# Learned estimates of DFT results for real and hypothetical materials (not first-principles results)

formula & functional & remark & effective work function [eV] \\
\hline
CrMn gate on amorphous HfO$_2$ & ML-DFT-r2SCAN & a learned potential made the glass; this method failed a lab check & 3.99 \\
Nb3Ru on amorphous HfSiO4 & ML-DFT-r2SCAN & a learned potential made the glass; this method failed a lab check & 4.10 \\
RuW gate on amorphous HfSiO$_4$, with 4.5 interfacial O atoms per nm² & ML-DFT-r2SCAN & a learned potential made the glass; this method failed a lab check & 4.90 \\
largely disordered AlCu gate on amorphous HfO$_2$, with 2 interfacial O atoms per nm² & ML-DFT-r2SCAN & a learned potential made the glass; this method failed a lab check & 3.66 \\